Surrogate-model predictions

Task: estimate the estimated r2SCAN+rVV10 result for Pm-3m TbHg(110) on Pnma LaAsTe(001) (remark: this method failed a lab check: work of separation).
Answer: work of separation 1.43 J/m²

Q: What does estimated r2SCAN+rVV10 give for a Pd13Te3(111)/Ti(0001) stack?
A: The work of separation is 4.53 J/m².

Q: What does estimated r2SCAN+rVV10 give for a SiTe2(0001)/Ti3Al(0001) stack?
A: The work of separation is 2.51 J/m².

Task: estimate the estimated r2SCAN+rVV10 result for a GaSb(100)/LaCuO2(01-12) stack.
Answer: work of separation 0.81 J/m²

Q: What does estimated r2SCAN+rVV10 give for a cubic CdSe(110)/Sr2GeSe4(100) stack?
A: The work of separation is 0.55 J/m².

Task: estimate the estimated r2SCAN+rVV10 result for a HfO2(001) (Pbca)/CaO(100) stack.
Answer: work of separation 1.44 J/m²

Task: estimate the estimated r2SCAN+rVV10 result for a TiAlN2(001) [rock salt (100)]/Ti2O3(11-20) stack.
Answer: work of separation 2.71 J/m²

Q: What does estimated r2SCAN+rVV10 give for a Ti2GaC(0001)/BeO(0001)B stack (remark: this method failed a lab check: work of separation)?
A: The work of separation is 2.96 J/m².

Task: estimate the estimated r2SCAN+rVV10 result for P63/mmc Er(10-10) on P63/mmc Tl(10-10).
Answer: work of separation 2.09 J/m²

Task: estimate the estimated r2SCAN+rVV10 result for a TaSe3(001)/TiGa3(112) stack.
Answer: work of separation 1.04 J/m²

Task: estimate the estimated r2SCAN+rVV10 result for a BaNb4O6(001)/GaO2H(100) stack (remark: this method failed a lab check: work of separation).
Answer: work of separation 1 J/m²

Q: What does estimated r2SCAN+rVV10 give for a TiSi2(010) (Cmcm)/Ta5B6(010) stack?
A: The work of separation is 4.7 J/m².

Task: estimate the estimated r2SCAN+rVV10 result for a RuO2(100)/InGaSb2(001) [zincblende (100)] stack (remark: this method failed a lab check: work of separation).
Answer: work of separation 1.15 J/m²

Task: estimate the estimated r2SCAN+rVV10 result for a hexagonal Co(0001)/Ag2BaS2(10-11) stack (remark: this method failed a lab check: work of separation).
Answer: work of separation 1.31 J/m²

Task: estimate the estimated r2SCAN+rVV10 result for R-3m MoB2(10-11) on I41/amd WB(001).
Answer: work of separation 4.62 J/m²

Q: What does estimated r2SCAN+rVV10 give for a ZrIr3(111)/TbZn(110) stack?
A: The work of separation is 3.84 J/m².

Q: What does estimated r2SCAN+rVV10 give for an Y(0001)/ruthenium diboride-type RuB2(110) stack (remark: this method has passed no lab check, and failed one on pairs that react)?
A: The work of separation is 3.77 J/m².

Q: What does estimated r2SCAN+rVV10 give for a Ni(001)/wurtzite-type GaN(10−10) stack (remark: this method failed its lab check)?
A: The work of separation is 2.84 J/m².

Task: estimate the estimated r2SCAN+rVV10 result for a Zr2Ni(211)/Ir(100) stack.
Answer: work of separation 6.18 J/m²

Q: What does estimated r2SCAN+rVV10 give for a Pd5B2(100)/Cu3Al(100) stack?
A: The work of separation is 3.18 J/m².

Q: What does estimated r2SCAN+rVV10 give for a TiAl3(001)/Pd3Te2(010) stack?
A: The work of separation is 3.32 J/m².

Q: What does estimated r2SCAN+rVV10 give for a Ti6O(0001)/K2Te(111) stack (remark: this method failed a lab check: work of separation)?
A: The work of separation is 0.86 J/m².

Q: What does estimated r2SCAN+rVV10 give for a Nb3Pt(111)/MnPd(110) stack?
A: The work of separation is 3.59 J/m².

Task: estimate the estimated r2SCAN+rVV10 result for a SrMg2As2(0001)/YI3(0001) stack.
Answer: work of separation 0.27 J/m²

Q: What does estimated r2SCAN+rVV10 give for a MgBr2(0001)/BAs(111)B stack?
A: The work of separation is 0.21 J/m².

Q: What does estimated r2SCAN+rVV10 give for an YAlO3(100)/Ba3GeO(010) stack?
A: The work of separation is 1.34 J/m².

Task: estimate the estimated r2SCAN+rVV10 result for a Zr5Si3(10-10)/LaRh(010) stack.
Answer: work of separation 2.39 J/m²

Q: What does estimated r2SCAN+rVV10 give for a HfMo2(110)/FeCo(110) stack?
A: The work of separation is 4.45 J/m².

Task: estimate the estimated r2SCAN+rVV10 result for a tetragonal MoO2(001)/BeSe(100) stack (remark: this method failed a lab check: work of separation).
Answer: work of separation 2.44 J/m²

Q: What does estimated r2SCAN+rVV10 give for a Ga(001)/Ge(100) stack (remark: this method failed a lab check: work of separation)?
A: The work of separation is 1.33 J/m².

Q: What does estimated r2SCAN+rVV10 give for an Al(001)/B-type pentoxide-type Ta2O5(111) stack (remark: this method failed a lab check: a work of adhesion's change between two substrates)?
A: The work of separation is 0.97 J/m².

Q: What does estimated r2SCAN+rVV10 give for a Nb2C(100)/TeO2(100) stack (remark: this method failed a lab check: work of separation)?
A: The work of separation is 4.04 J/m².